ML-r²SCAN+rVV10 gives monolayer SnSe2 on Pt(111) a Wad (unrelaxed) of 1.90 J/m2.

ML-HSE06 with spin–orbit coupling predicts that the ZnxCd1−xSe (x = 0.5625)/HgxZn1−xSe (x = 0.3125) interface, pseudomorphic on InP(001) (remark: this method failed a lab check) has an Ev(Zn0.5625Cd0.4375Se) - Ev(Hg0.3125Zn0.6875Se) of -0.23 eV.